Predictions of a model fitted to DFT for possibly hypothetical materials (not calculations)

When a substitutional iodine impurity at the tellurium site (I$_{Te}$) in LaKTe$_2$ (space group R$\bar{3}$m) is calculated with ML-r2SCAN+rVV10 with HSE06 band edges (remark: further charges may be stable), the transition level ε(+1/0) measured from the VBM is 2.14 eV.

When S on Sb's site in Ca2Sb2O7 (space group Imma) is calculated with ML-r2SCAN with HSE06 band edges (remark: further charges may be stable), the transition level ε(+1/0) measured from the VBM is 2.66 eV.

When C on Ga's site in Cu2Ga2SeS3 (space group C2) is calculated with ML-HSE06 (remark: further charges may be stable), the transition level ε(+1/0) measured from the VBM is 0.98 eV.

When antisite silicon on the selenium sublattice (Si$_{Se}$) in Ga$_4$SiAs$_4$P$_3$Se$_4$ (space group P3m1) is calculated with ML-HSE06 (remark: further charges may be stable), the transition level ε(+1/0) measured from the VBM is 0.12 eV.

We ran ML-r2SCAN with HSE06 band edges on a substitutional bromine impurity at the selenium site (Br$_{Se}$) in Hf$_2$N$_2$Se (space group P6$_3$/mmc) (remark: further charges may be stable) and found that its transition level ε(+1/0) measured from the VBM is 1.44 eV.

We ran ML-r2SCAN with HSE06 band edges on a substitutional iron impurity at the tin site (Fe$_{Sn}$) in zinc tin arsenide (ZnSnAs$_2$) (space group I$\bar{4}$2d) (remark: further charges may be stable) and found that its transition level ε(+1/0) measured from the VBM is 0.05 eV.

When an oxygen vacancy defect (Vac$_{O}$) in W$_2$Zn$_3$Mg$_3$O$_{12}$ (space group Ia$\bar{3}$d) is calculated with ML-HSE06 (remark: further charges may be stable), the transition level ε(+1/0) measured from the VBM is 3.51 eV.

When interstitial H in ScMoN3 (space group P21/m) is calculated with ML-r2SCAN with HSE06 band edges (remark: further charges may be stable), the transition level ε(+1/0) measured from the VBM is 2.18 eV.

We ran ML-DD-RSH-CAM on a carbon vacancy defect (Vac$_{C}$) in CdC$_4$As$_2$H$_4$Cl$_2$ (space group C2/m) (remark: further charges may be stable) and found that its transition level ε(+1/0) measured from the VBM is 1.64 eV.

We ran ML-r2SCAN+rVV10 with HSE06 band edges on Zr on As's site in Na6AlGa8As11 (space group C2/m) (remark: further charges may be stable) and found that its transition level ε(+1/0) measured from the VBM is 0.36 eV.

When a boron vacancy defect (Vac$_{B}$) in Ca$_3$Cu$_3$B$_9$H$_{12}$Rh$_2$ (space group P1) is calculated with ML-r2SCAN with HSE06 band edges (remark: further charges may be stable), the transition level ε(+1/0) measured from the VBM is 0.67 eV.

We ran ML-r2SCAN with HSE06 band edges on W on Nb's site in Sr6SnNb4O18 (space group R-3m) (remark: further charges may be stable) and found that its transition level ε(+1/0) measured from the VBM is 4.01 eV.

We ran ML-DD-RSH-CAM on the gallium self-interstitial (Ga$_{i}$) in LuGa$_5$N$_6$ (space group C2/m) (remark: further charges may be stable) and found that its transition level ε(+1/0) measured from the VBM is 2.84 eV.

We ran ML-HSE06 on a substitutional chlorine impurity at the sulfur site (Cl$_{S}$) in Cd$_2$HgSeS$_2$ (space group Cmc2$_1$) (remark: further charges may be stable) and found that its transition level ε(+1/0) measured from the VBM is 1.38 eV.

When interstitial H in Y2S3 (space group Fddd) is calculated with ML-HSE06 (remark: further charges may be stable), the transition level ε(+1/0) measured from the VBM is 2.26 eV.

When an oxygen vacancy defect (Vac$_{O}$) in rhombohedral pyrochlore Zn$_2$La$_3$Sb$_3$O$_{14}$ is calculated with ML-r2SCAN with HSE06 band edges (remark: further charges may be stable), the transition level ε(+1/0) measured from the VBM is 2.64 eV.

When O on S's site in Ta2Pd3S8 (space group Pbam) is calculated with ML-HSE06 (remark: further charges may be stable), the transition level ε(+1/0) measured from the VBM is 0.03 eV.

When a palladium vacancy defect (Vac$_{Pd}$) in PdRaTeO$_6$ (space group P312) is calculated with ML-HSE06 (remark: further charges may be stable), the transition level ε(+1/0) measured from the VBM is 1.05 eV.

When a substitutional tin impurity at the indium site (Sn$_{In}$) in InZnAsTe (space group R3m) is calculated with ML-HSE06 (remark: further charges may be stable), the transition level ε(+1/0) measured from the VBM is 1.03 eV.

We ran ML-HSE06 on a substitutional indium impurity at the cadmium site (In$_{Cd}$) in ordered Hg$_{0.5}$Cd$_{0.5}$Te (space group P$\bar{4}$m2) (remark: further charges may be stable) and found that its transition level ε(+1/0) measured from the VBM is 0.71 eV.

We ran ML-r2SCAN with HSE06 band edges on the beryllium self-interstitial (Be$_{i}$) in BeZn$_2$O$_3$ (space group Imm2) (remark: further charges may be stable) and found that its transition level ε(+1/0) measured from the VBM is 3.50 eV.

When a substitutional nitrogen impurity at the oxygen site (N$_{O}$) in Ba$_2$CaB$_2$O$_6$ (space group C2/m) is calculated with ML-r2SCAN with HSE06 band edges (remark: further charges may be stable), the transition level ε(+1/0) measured from the VBM is 0.90 eV.

When a substitutional fluorine impurity at the sulfur site (F$_{S}$) in GaCdCuS$_3$ (space group I$\bar{4}$2d) is calculated with ML-DD-RSH-CAM (remark: further charges may be stable), the transition level ε(+1/0) measured from the VBM is 2.32 eV.

When a substitutional magnesium impurity at the gallium site (Mg$_{Ga}$) in gallium(III) nitride (GaN) (space group F$\bar{4}$3m) is calculated with ML-r2SCAN with HSE06 band edges (remark: further charges may be stable), the transition level ε(+1/0) measured from the VBM is 0.01 eV.

We ran ML-r2SCAN with HSE06 band edges on As_Hg in HgGa2SiAs4 (space group I-42m) (remark: further charges may be stable) and found that its transition level ε(+1/0) measured from the VBM is 0.88 eV.

When antisite sulfur on the indium sublattice (S$_{In}$) in SnIn$_2$S (space group I$\bar{4}$2d) is calculated with ML-r2SCAN+rVV10 with HSE06 band edges (remark: further charges may be stable), the transition level ε(+1/0) measured from the VBM is 0.11 eV.

We ran ML-HSE06 on a substitutional fluorine impurity at the oxygen site (F$_{O}$) in ordered Mg$_{0.2}$Zn$_{0.8}$O (space group P3m1) (remark: further charges may be stable) and found that its transition level ε(+1/0) measured from the VBM is 2.70 eV.

We ran ML-HSE06 on a substitutional oxygen impurity at the nitrogen site (O$_{N}$) in Ga$_2$InN$_3$ (space group Cmc2$_1$) (remark: further charges may be stable) and found that its transition level ε(+1/0) measured from the VBM is 2.16 eV.

When antisite mercury on the sulfur sublattice (Hg$_{S}$) in HgMg$_2$S$_3$ (space group Cc) is calculated with ML-r2SCAN+rVV10 with HSE06 band edges (remark: further charges may be stable), the transition level ε(+1/0) measured from the VBM is 2.10 eV.

When a substitutional fluorine impurity at the oxygen site (F$_{O}$) in potassium pertechnetate (KTcO$_4$) (space group I4$_1$/a) is calculated with ML-r2SCAN with HSE06 band edges (remark: further charges may be stable), the transition level ε(+1/0) measured from the VBM is 2.95 eV.

When Sb on Sn's site in SnS (space group R3m) is calculated with ML-r2SCAN+rVV10 with HSE06 band edges (remark: further charges may be stable), the transition level ε(+1/0) measured from the VBM is 0.46 eV.

When the oxygen self-interstitial (O$_{i}$) in NiBiNaTeO$_6$ (space group P2$_1$) is calculated with ML-r2SCAN with HSE06 band edges (remark: further charges may be stable), the transition level ε(+1/0) measured from the VBM is 0.98 eV.